Machine-learning estimates, not calculations

Task: estimate the surrogate HSE06 result for a nearest-neighbor pair of a tantalum atom occupying a lanthanum site and hafnium substituting for aluminum in rhombohedral LaAlO3.
Answer: binding energy at E_F = the conduction band's bottom 0.76 eV